Task: estimate the ML-r²SCAN+D4 result for the (100) surface of Ac3NS3 (Pnma).
Answer: valence band maximum below the vacuum level 4.57 eV

Task: estimate the ML-r²SCAN+rVV10 with HSE06 band edges result for 4H SiC(10-10) with a MoSi2-type TaNi2(110) overlayer (remark: this method failed a lab check).
Answer: Φ_Bn 1.78 eV